According to ML-r2SCAN+SOC, Sr4BiTaV6O22 (P1) has a coefficient α of the linear-in-k spin splitting in the conduction band of 0.112 eV Å.

According to ML-r2SCAN+rVV10 shifted to the HSE06 gap, K3(SH)S (P21/c, #14) has a birefringence at 589 nm of 0.03.

According to ML-r²SCAN, CsBPO4F (Cc, #9) has a maximum thickness-shear electromechanical coupling coefficient k² of 1 %.

At the ML-r²SCAN level, AcRu2 (P63/mmc, #194) shows a volume-normalized absorption cross section of a small nanosphere in water (400–700 nm) of 11 μm²/μm³.

At the ML-r²SCAN level, LaC (Pnma, #62) shows a maximum plasma frequency of 2.9 eV.

At the ML-r2SCAN+SOC level, C8H12N2O4 (P-1) shows a valence-band spin splitting of 0.0 meV.

At the ML-r²SCAN level, Y2Ni2Ir2ZnAl (P-4m2, #115) shows a Pugh's ratio B/G of 4.2.

At the ML-r2SCAN+rVV10 level, C4H6N2O (Fdd2) (at 300 K) shows a thermal-conductivity-weighted median phonon group velocity of 2.4 km s⁻¹.